crystal	symmetry	functional	remark	result
Ta2VO6	C2/m	ML-r2SCAN+U and HSE06	-	static permittivity 13.7
NbAl35O36	P3m1	ML-HSE	-	predicted band gap 1.46 eV
Li3PaTh2Te6	C2/m	ML-r²SCAN	-	predicted band gap 0.00 eV
ML WSSe (S side down) in contact with Zn(0001)	-	ML-r2SCAN+rVV10 with HSE06 band edges	this method failed a lab check	electron barrier 0.37 eV